Task: estimate the ML-r²SCAN+rVV10 result for Cu3Al(001) [Pmmn] on Sc2O2S(0001) [P6_3/mmc] (remark: this method failed a lab check).
Answer: ideal work of separation 0.8 J m-2

Task: estimate the ML-r2SCAN meta-GGA result for Sr3CaB8O16 (space group No. 2) (remark: without LO-TO splitting).
Answer: highest Γ-point phonon frequency 1538 cm-1

Q: What does ML-r2SCAN meta-GGA give for the (110) face of Pd3Si2 (space group No. 11)?
A: The surface energy γ is 1.2 J m-2.

Task: estimate the ML-HSE06+SOC result for GaAs0.875P0.125/GaAs on GaP(001) (remark: this method failed a lab check).
Answer: CBM of GaAs relative to GaAs0.875P0.125 -0.1 eV

Q: What does ML-r²SCAN+rVV10 with HSE06 band edges give for Au(001) on LaAlO3(10−10) (rhombohedral perovskite structure)?
A: The n-type barrier height is 2.4 eV.

Q: What does ML-r²SCAN with HSE06 band edges give for a film of ScRe2 on Si(111) (remark: this method failed a lab check)?
A: The n-type barrier height is 0.3 eV.

Task: estimate the ML-r2SCAN meta-GGA result for Mg4Ga (space group No. 87).
Answer: Drude plasma frequency 7.4 eV

Q: What does an ML model of a dielectric-dependent hybrid+SOC give for the interface of β-Ga1.75In0.25O3 with β-Ga0.5Al1.5O3, coherently strained to (001)-oriented β-Ga2O3 (remark: this method failed a lab check)?
A: The VBM of β-In0.25Ga1.75O3 relative to β-Al1.5Ga0.5O3 is 0.3 eV.